Machine-learning estimates, not calculations

crystal & symmetry & case & theory & pair binding energy for neutral pair from neutral constituents (positive = bound) [eV] \\
\hline
2H-WSe2 & P63/mmc & C on Se's site next to Nb on W's site & ML-HSE & -0.04 \\